Calculated results with some random noise added

At the approximate HSE06 level, interstitial H and the Sc_Hf substitutional defect on neighbouring sites in HfZrO4 (Pc) (an ordered alloy) shows a 0/-2 level relative to the VBM of 4.38 eV.
At the approximate HSE06 level, O at a site normally held by N and Zn substituting for Al side by side in wurtzite AlN shows a transition level above valence band (+1/0) of 0.02 eV.
According to approximate HSE06, As on B's site next to As on B's site in cubic BAs (F-43m) has a ε(+1/0) above the valence band maximum of 1.07 eV.
At the approximate HSE06 level, C on As's site next to Ga on As's site in zinc-blende GaAs shows an energy of the +1/0 transition above the valence band top of 0.21 eV.